Properties predicted by machine learning for materials that may not exist (not simulated directly)

| Formula | Theory | Shortest distance across the interface [angstrom] |
|---|---|---|
| film of Sn(110) [I41/amd] on RbGeI3(100) [Pm-3m], lattice match 3 | ML-r2SCAN+rVV10 | 2.92 |
| film of MoSe2(0001) [P63/mmc] on TiO2(110) [P42/mnm] | ML-r2SCAN+rVV10 | 3.05 |
| film of TaB2(10-11) [P6/mmm] on ZrO2(110) [P21/c] | ML-r2SCAN+rVV10 | 1.73 |
| film of Zr3Te(110) [I-4] on Ti2O3(01-12) [R-3c] | ML-r2SCAN+rVV10 | 2.09 |
| P-4m2 HgCdTe2(100) [zincblende (110)] on P-4m2 AlGaAs2(112) [zincblende (110)] | ML-r2SCAN+rVV10 | 2.55 |
| film of CaTiO3(001) [Pnma] on W(100) [Im-3m] | ML-r2SCAN+rVV10 | 1.96 |
| film of Pd2Si(0001) [P-62m] on HfS2(0001) [P-3m1] | ML-r2SCAN+rVV10 | 2.36 |
| film of ScN(100) [Fm-3m] on As2SO6(001) [P21212] | ML-r2SCAN+rVV10 | 2.12 |